Surrogate-model predictions

- monoclinic ZrO2, substitutional Si on the O site in the first coordination shell of the Fe interstitial: estimated HSE06 (remark: shallow levels aren't counted) (+4/+2) level measured from the valence band maximum 2.51 eV
- fluorite CaF2, Ti_Ca-Li_i complex: estimated HSE06 (remark: shallow levels aren't counted) ε(+2/+1) referenced to the valence band edge 5.8 eV
- 3C-SiC, 1NN complex of an interstitial F atom with a single C vacancy: estimated HSE06 (remark: shallow levels aren't counted) E(+3/+1) − E_VBM 0.36 eV
- wurtzite ZnO, Hf on the Zn sublattice as a nearest neighbour of the I-on-O substitution: surrogate HSE06 (remark: shallow levels aren't counted) E(+3/+1) − E_VBM 2.43 eV